A fitted model's guesses for materials that may not exist (not simulated directly).

ML-r²SCAN+rVV10 run on a-Ge₁₈Te₇₀S₁₂ (at.%) (remark: a learned potential made the glass) finished: elastic modulus (E) = 19.0 GPa
ML-r2SCAN run on ordered KSn₀.₅Ge₀.₅Te₂ (I4̄2m) finished: estimated band gap Eg = 0.74 eV
ML-r²SCAN+rVV10 with HSE06 band edges run on tetragonal Ca₂ZnN₂ (001)/cubic magnesium oxide (100) finished: valence band discontinuity ΔEv (positive if higher in the film) = 2.85 eV
ML-r²SCAN+rVV10 run on tetragonal dizirconium silicide (001) grown on cubic lanthanum antimonide (100) (remark: this method failed a lab check) finished: work of separation per unit area = 2.20 J/m²
ML-r2SCAN run on InP5 (P21/m), at 300 K finished: isotope-pure lattice thermal conductivity (LTC) = 2.23 W/mK
ML-HSE06 + SOC run on Ga₀.₁₂₅In₀.₈₇₅As/InP₀.₈₇₅As₀.₁₂₅ heterostructure on a (110) AlP₀.₃₇₅Sb₀.₆₂₅ substrate (remark: this method failed a lab check) finished: valence band discontinuity ΔEv (positive if higher in the first layer) = 0.48 eV
ML-r²SCAN+rVV10 with HSE06 band edges run on Sb3AsSe6 (R3), As on Se's site (remark: further charges may be stable) finished: donor level (+/0) above Ev = 0.18 eV
ML-r2SCAN run on MgPt3Ni2 (P4/mmm) finished: estimated band gap Eg = 0.00 eV
ML-r²SCAN+rVV10 with HSE06 band edges run on CuAu (101)/α-silicon nitride-structured silicon nitride (0001) stack finished: Ec − EF at the interface = 4.20 eV
ML-r2SCAN run on W3P (Pm-3m) finished: estimated band gap Eg = 0.00 eV
ML-HSE06 + SOC run on In0.125Ga0.875As0.8125P0.1875/AlP0.75Sb0.25 on Si0.875Sn0.125(001) (remark: this method failed a lab check) finished: valence band discontinuity ΔEv (positive if higher in the first layer) = 0.30 eV
ML-r²SCAN+U+rVV10 run on TcF₅ (Pbcm), V_F[0] defect, F-rich finished: energy of formation = 2.45 eV
ML-HSE06 run on tetragonal Bi₄Ti₃O₁₂ finished: estimated band gap Eg = 2.87 eV
ML-r2SCAN run on amorphous Nb57Mo20Ta15Ti8 oxide (remark: a learned potential made the glass) finished: low-frequency dielectric constant = 21.3
ML-HSE06 run on Bi₅O₇(NO₃) (P2₁/c), Sn_Bi defect (remark: further charges may be stable) finished: acceptor level (0/-) above Ev = 2.15 eV
ML-r2SCAN run on SrOF (P4/nmm), F and O on each other's sites, charge: 0 finished: swap energy ΔE_swap for two nearby atoms = 2.03 eV